# A fitted model's guesses for real and hypothetical materials (not simulated directly)

Q: What does ML-r2SCAN give for Ga3Ni2Pd5Ru10 (Fm-3m, cubic)?
A: The cohesive energy per atom is 5.02 eV/atom.

Task: estimate the ML-r2SCAN result for La3GaSi3 (Imm2, orthorhombic).
Answer: volume 24.7 Å^3/atom

Q: What does ML-r2SCAN give for FCu5 (P4/mmm, tetragonal)?
A: The real part ε1 of the complex permittivity for 633 nm light is -6.7.

Q: What does ML-r2SCAN give for MnFeAg3Pd2 (I4/mcm)?
A: The Im ε_inter at ħω = 1.25 eV is 24.6.

Task: estimate the ML-PBEsol result for Ag3Sb (P63/mmc, hexagonal).
Answer: Fermi-level density of states 0.253 per eV per atom

Task: estimate the ML-r2SCAN+rVV10 result for Ca2C3SnTe6 (C2/m, monoclinic).
Answer: ΔEf with SOC -0.42 eV/atom

Q: What does ML-r2SCAN+rVV10 give for Cs4PbO3 (P21/c, monoclinic)?
A: The estimated logarithmic volume derivative of the minimum direct bandgap is -2.43 eV.

Task: estimate the ML-r2SCAN result for PaFeC2 (P4/nmm, tetragonal).
Answer: RMS Fermi velocity 2.39 ×10⁵ m/s